Machine-learning estimates, not calculations

Compound  Space group  Case  Method  Pairing energy (positive means attraction) for (Ca<sub>Hf</sub>-Cr<sub>i</sub>)<sup>2+</sup> from Ca<sub>Hf</sub><sup>2-</sup> + Cr<sub>i</sub><sup>4+</sup> [eV]
monoclinic hafnium oxide  P2<sub>1</sub>/c, #14  Cr<sub>i</sub>-Ca<sub>Hf</sub> pair  ML-HSE06  2.61